Predictions of a model fitted to DFT for possibly hypothetical materials (not simulated directly)

Within ML-r2SCAN meta-GGA, Al2GeTe(110) in I-42d, tetragonal is found to have an E_ads of NH3 (r2SCAN) of -1.21 eV. The (10-14) surface of CeAlGe in P63/mmc was studied in ML-RPBE, where its DFT-RPBE adsorption energy E_ads of N equals -1.46 eV. Within ML-RPBE, Mo4InB4(100) in P-4m2, tetragonal is found to have a DFT-RPBE adsorption energy E_ads of H of -0.48 eV. Ti11V5Cr5Si11(10-1) in Pm, monoclinic was studied in ML-RPBE, where its DFT-RPBE adsorption energy E_ads of H equals -1.00 eV. Within ML-BEEF-vdW, on RPBE's structures, Mg4Si(121) in I4/m, tetragonal is found to have a Cl adsorption energy (BEEF-vdW) of -1.93 eV. Within an ML model of the study of adsorption in HSE06+D4 (starting from r2SCAN's structures), the (11-1) surface plane of titanium dioxide (TiO2) in P21/c, monoclinic is found to have a HSE06-D4 Ead of F of 1.21 eV. Within ML-RPBE, LaZn3Ge9N4(100) in C2, monoclinic is found to have a DFT-RPBE adsorption energy E_ads of H of -0.46 eV. Within ML-RPBE, Sc6NiRu(001) in I4/mmm, tetragonal is found to have an E_ads of CH3 (RPBE) of 0.15 eV. Within ML-RPBE, YTi30C31(10-10) in R-3, rhombohedral is found to have a DFT-RPBE adsorption energy E_ads of S of -2.17 eV. Within ML-RPBE, Fe8As(116) in I4/mmm, tetragonal is found to have a DFT-RPBE adsorption energy E_ads of N of -0.87 eV. The (111) surface plane of monocalcium aluminate (CaAl2O4) in Fm-3m, cubic was studied in an ML model of the study of adsorption in HSE06+D4 (starting from r2SCAN's structures), where its HSE06-D4 Ead of F equals -0.47 eV. Within ML-RPBE, the (10-12) surface of HfMnAs2 in P6/mmm is found to have an E_ads of CO (RPBE) of -1.06 eV.